Machine-learning estimates, not calculations

- Pm3̄m YbIn (100) on a P4/mmm FeNi (101) substrate: surrogate r²SCAN+rVV10 work of separation 2.63 J/m2
- P2₁/c Co₂Al₉ (001) on a Fm3̄m NbN (100) substrate: surrogate r²SCAN+rVV10 work of separation 2.17 J/m2
- Cmcm NbB (001) on a Pm3̄m PbTiO₃ (110) substrate: surrogate r²SCAN+rVV10 (remark: this method failed a lab check: work of separation) work of separation 2.46 J/m2
- Pm-3n Nb3Ge(100) on Fd-3m C(100): surrogate r²SCAN+rVV10 (remark: this method failed a lab check: work of separation) work of separation 5.33 J/m2
- Sn(100) on TiAl-ended Ti3AlN(111) (antiperovskite structure): surrogate r²SCAN+rVV10 (remark: this method has passed no lab check, and failed one on pairs that react) work of separation 2.65 J/m2
- Fm3̄m La (111) on a Pmmn Cu₃Sn (001) substrate: surrogate r²SCAN+rVV10 work of separation 2.32 J/m2
- Fm3̄m Li₂O (111) on a P6₃mc CdSe (101̄0) substrate: surrogate r²SCAN+rVV10 work of separation 0.43 J/m2
- Pnma NiGe (001) on a P2/c InTaO₄ (010) substrate: surrogate r²SCAN+rVV10 (remark: this method failed a lab check: work of separation) work of separation 1.19 J/m2
- Pm3̄m KTaO₃ (100) on a Fd3̄m Ge (100) substrate: surrogate r²SCAN+rVV10 work of separation 1.27 J/m2
- Pm3̄m CuAu₃ (100) on a Fm3̄m BaS (100) substrate: surrogate r²SCAN+rVV10 (remark: this method failed a lab check: work of separation) work of separation 1.02 J/m2
- I4/mmm TaNi2(001) on P-3m1 Sc2C(01-11): surrogate r²SCAN+rVV10 work of separation 3.68 J/m2
- C2/c Cu₆Sn₅ (110) on a R3̄m Bi (011̄5) substrate: surrogate r²SCAN+rVV10 work of separation 0.94 J/m2
- 4H SiC(0001)B on P-3m1 SrMg2N2(0001): surrogate r²SCAN+rVV10 work of separation 2.76 J/m2
- P6₃/mmc Co (0001) on a Pm3̄m Sc₃InN (111) substrate: surrogate r²SCAN+rVV10 work of separation 3.85 J/m2
- P6₃/mcm Zr₅Al₃C (0001) on an I4/mmm Th₂N₂Te (101) substrate: surrogate r²SCAN+rVV10 (remark: this method failed a lab check: work of separation) work of separation 1.88 J/m2
- Cmcm Pd₃S (001) on a Pnma MoO₃ (100) substrate: surrogate r²SCAN+rVV10 (remark: this method failed a lab check: work of separation) work of separation 0.98 J/m2